Learned estimates of DFT results for materials that may not exist (not calculations):

Compound; Symmetry; System; Theory; Remark; Result
Ge32H30CoN2O10; P-1; -; ML-r²SCAN+rVV10; -; shear modulus G 12 GPa
LiNaBaSiS4; I212121; -; ML-r2SCAN; -; κ_L (avg., isotopically pure, 300 K, r2SCAN-BTE) 1.5 W/m·K
SrPd5P3; Cmcm; (130) face; ML-r2SCAN; -; surface energy σ 1.0 J/m2
Y2Si7S7; R-3m; -; ML-r²SCAN+rVV10; -; κ_L (avg., isotopically pure, 300 K, r2SCAN-BTE) 10 W/m·K
junction between InGaAs (In fraction 0.4375) and InAlAs (In fraction 0.875), coherently strained to (001)-oriented GaAs0.375Sb0.625; -; -; ML-HSE06 + spin-orbit coupling; this method failed a lab check; VBO (In0.4375Ga0.5625As − In0.875Al0.125As) 0.1 eV
Ta(110) on Ti-ended PbTiO3(100) (tetragonal perovskite structure); -; -; ML-r²SCAN+rVV10 with HSE06 band edges; -; Schottky barrier height for electrons 0.3 eV
SrPbU2O8; R-3m; -; ML-r2SCAN; -; average linear thermal expansivity at T = 300 K 11 ×10⁻⁶ K⁻¹
Al in Rh at 650 K; -; -; ML-r2SCAN; -; free energy of solute segregation to grain boundaries -0.2 eV
NaCuNb2Se4; P-3m1; at 300 K; ML-r2SCAN; -; lattice contribution to thermal conductivity in the isotopically pure limit 5 W/m·K
Ge0.17O0.83 glass; -; -; ML-r²SCAN+D3; a learned potential made the glass; formation energy per atom -2.0 eV atom⁻¹
BaSr4Au2O8; I4/mmm; Na substitutional on Ba, in the growth regime where the defect forms most readily; ML-r²SCAN with HSE06 band edges; further charges may be stable; defect formation energy E^f for a mid-gap Fermi level 0.5 eV
tungsten containing dissolved iodine at 450 kelvin; -; -; ML-r2SCAN; -; free energy of solute segregation to grain boundaries -2.4 eV
junction between SiGe (Ge fraction 0.6875) and AlGaAs (Al fraction 0.375), coherently strained to (001)-oriented Si0.53125Ge0.46875; -; -; ML-HSE06 + spin-orbit coupling; this method failed a lab check; VBO (Si0.3125Ge0.6875 − Al0.375Ga0.625As) 0.5 eV
CaHCl2; C2/m; -; ML-r²SCAN+rVV10; -; formation energy from the elements -2.0 eV atom⁻¹
ZnGa32BiAs8P27; P-1; (10-1) face, from the bulk band edges; ML-r²SCAN+rVV10; -; ionization potential 5.0 eV
Li2SrP2; I4/mmm; (301) face, from the bulk band edges; ML-r2SCAN; -; ionization potential 3.3 eV
CaRhPd2B; P4/mmm; -; ML-r2SCAN; -; ω_p 2.3 eV
a-Nb2O5 in contact with gallium antimonide; -; -; ML-r²SCAN with hybrid band edges; "a learned potential made the glass; this method failed a lab check"; ΔE_c (Nb2O5 relative to GaSb) 0.7 eV
Fe3Mg2Rh3; R-3m; (41-50) surface; ML-r2SCAN; -; surface energy σ 2.0 J/m2
single-layer WSi2N4/ruthenium aluminide (110); -; -; ML-r²SCAN+rVV10; -; energy per unit area to separate the interface into unrelaxed slabs 0.4 J/m2
Ag2MgSnTe4; I-4; Sn vacancy, in the growth that favours it most; ML-r²SCAN+rVV10 with HSE06 band edges; further charges may be stable; defect formation energy E^f for a mid-gap Fermi level 2.2 eV
MgSiTiOxNy glass (Mg:Si:Ti = 46:36:18, O:N = 90:10); -; -; ML-r2SCAN; a learned potential made the glass; formation energy per atom -2.8 eV atom⁻¹
SrIr2Au10; Fmmm; -; ML-r2SCAN; -; ω_p 3.8 eV
Sr3CuAg; C2/m; (40-1) face; ML-r2SCAN; -; work function Φ 2.6 eV
Hf3BIr2; Immm; (010) face; ML-RPBE; -; energy of adsorption of CH3 (GGA-RPBE) 0.1 eV
Cd(0001) on ScPO4(100) (zircon structure); -; -; ML-r²SCAN+rVV10 with HSE06 band edges; -; Schottky barrier height for electrons 1.6 eV
amorphous Si82B18 oxynitride with 22% N; -; -; ML-r²SCAN+rVV10; a learned potential made the glass; tensile modulus 85 GPa
Yb2Cu3(SeO3)4Cl4; P-1; -; ML-r²SCAN+U+rVV10; -; formation energy from the elements -1.5 eV atom⁻¹
two-layer AlS slab; -; -; ML-r²SCAN+rVV10; this method failed a lab check; work of adhesion 0.23 J/m2
Fddd RuAl2(111) on R-3m B(10-11); -; -; ML-r²SCAN+rVV10 with HSE06 band edges; -; VBO (RuAl2 − B) 0.7 eV
Os3Ru on amorphous HfO2; -; -; ML-r2SCAN; a learned potential made the glass; work per unit area to separate the interface without relaxation 2.2 J/m2
Bi2ZnO4; I41/amd; -; ML-r2SCAN; -; electron effective mass m* 0.7 m_e